Surrogate-model predictions

ML-predicted r2SCAN+rVV10 predicts that the cubic iridium(110)/hexagonal vanadium aluminum carbide (0001) interface has a work of separation of 6.22 J/m².

ML-predicted r2SCAN+rVV10 predicts that the hexagonal nickel antimonide (10-11)/hexagonal SrAgP(10-10) interface (remark: this method failed a lab check: work of separation) has a work of separation of 1.46 J/m².

ML-predicted r2SCAN+rVV10 gives the hexagonal molybdenum phosphide (0001)/tetragonal tin(100) interface a work of separation of 4.01 J/m².

ML-predicted r2SCAN+rVV10 predicts that the tetragonal silver aluminum sulfide (101)/orthorhombic rhodium(III) sulfide (001) interface has a work of separation of 0.88 J/m².

ML-predicted r2SCAN+rVV10 gives the monoclinic Ti8Se3(001)/orthorhombic calcium orthostannate (111) interface (remark: this method failed a lab check: work of separation) a work of separation of 2.46 J/m².

ML-predicted r2SCAN+rVV10 gives the cubic SrHg(110)/hexagonal copper scandium oxide (11-22) interface (remark: this method failed a lab check: work of separation) a work of separation of 1.93 J/m².

ML-predicted r2SCAN+rVV10 predicts that the cubic magnesium aluminate (100)/tetragonal BST50(110) [perovskite (100)] interface has a work of separation of 2.15 J/m².

ML-predicted r2SCAN+rVV10 predicts that the cubic LiGa(110)/tetragonal zirconium trialuminide (101) interface has a work of separation of 1.93 J/m².